* K₅AgPb₃I₁₂ (space group No. 6): ML-r²SCAN+rVV10 hole effective mass 1.28 m0
* Al₁₆SnSi₇Se₈ (space group No. 82): ML-r²SCAN hole effective mass 1.07 m0
* C₂₆H₃₂Cl₂N₄NiO₂ (space group No. 2): ML-r²SCAN+rVV10 hole effective mass 18.9 m0
* Cs₃Cu₄Si₂AgO₇ (space group No. 33): ML-r²SCAN+rVV10 hole effective mass 5.0 m0
* Tl4TeCl2 (space group I-42d): ML-r²SCAN+rVV10 hole effective mass 0.68 m0
* AgSc₅S₈ (space group No. 216): ML-r²SCAN hole effective mass 1.79 m0
* Ra₂Al₆ZnTeO₁₅ (space group No. 14): ML-r²SCAN hole effective mass 8.4 m0
* Ca₄Mg₂S₃O₃ (space group No. 115): ML-r²SCAN+rVV10 hole effective mass 1.26 m0